Estimated by a model fitted to DFT

Within estimated HSE06, the 1NN complex of the La_Ga substitutional defect with Sc substituting for Ga in zinc-blende GaP (F-43m) is found to have a binding energy when E_F lies at the conduction band's bottom of 0.01 eV.
The Cl_C substitutional defect with the Cl_i defect as its nearest neighbour in 4H-SiC was studied in ML-predicted HSE06, where its binding energy of the -1 complex equals 1.29 eV.
As on Al's site next to C on N's site in wurtzite AlN was studied in ML-estimated HSE06, where its binding energy (positive if they attract) (As_Al(0) + C_N(-1) → As_Al–C_N(-1)) equals 0.95 eV.
Interstitial vanadium (V, which isn't a vacancy) next to interstitial vanadium (V, which isn't a vacancy) in diamond cubic Si (Fd-3m) was studied in surrogate HSE06, where its binding energy (positive if they attract) (vanadium_i(0) + vanadium_i(0) → vanadium_i–vanadium_i(0)) equals 1.5 eV.
Within estimated HSE06, the B_Sc-Si_O complex in bixbyite Sc2O3 is found to have a stabilization energy of the pair in B_Sc(0) + Si_O(-1) → B_Sc–Si_O(-1) of 2.28 eV.
Within ML-predicted HSE06, the B-on-Zn substitution and one O atom in place of a host Zn atom on neighbouring sites in wurtzite ZnO is found to have a pair binding energy at total charge +1 of 0.9 eV.
Within surrogate HSE06, an extra Be atom between lattice sites with Be at an interstitial site as its nearest neighbour in fluorite CaF2 (remark: shallow levels aren't counted) is found to have a ε(+2/0) above the valence band maximum of 7.16 eV.
Within estimated DFT-HSE06, F on O's site next to interstitial vanadium (V, which isn't a vacancy) in monoclinic ZrO2 (P21/c) (remark: shallow levels aren't counted) is found to have a (+/2+) charge transition level above the VBM of 3.82 eV.